Estimates for ideal, clean interfaces

Compound, Functional, Remark, Ideal work of separation [J/m²]
Pb(111) on a Pd2Si(0001) (Fe2P structure) substrate, surrogate r2SCAN+rVV10, "this method has passed no lab check, and failed one on pairs that react", 1.75
FeNi3(111) (Pm-3m)/MoS2(0001) (P63/mmc) interface, surrogate r2SCAN+rVV10, this method failed a lab check: work of separation, 1.46
BeS(100) (F-43m)/In2S3(001) (I41/amd) interface, surrogate r2SCAN+rVV10, -, 0.54
BaPd(010) (Cmcm)/MnPt(110) (P4/mmm) interface, surrogate r2SCAN+rVV10, -, 1.72
ScAl3(111) (Pm-3m)/NiB(010) (Cmcm) interface, surrogate r2SCAN+rVV10, -, 2.99
Fm-3m ThN(100) on Fd-3m ZnCr2O4(100), surrogate r2SCAN+rVV10, this method failed a lab check: work of separation, 3.34
Ba2TiO4(001) (P21/c)/SrTiO3(100) (Pm-3m) interface, surrogate r2SCAN+rVV10, -, 1.33
SrN6(011) (Fddd)/NaErS2(10-14) (R-3m) interface, surrogate r2SCAN+rVV10, -, 0.39